Within ML-r²SCAN, an amorphous SiO2–HfO2 dielectric stack incorporating a layer of Zr–Ca–O with cation fractions of 75% Zr and 25% Ca (remark: a learned potential made the glass; this method failed a lab check; the HfO2 is largely crystalline) is found to have a ΔVT of -0.299 V.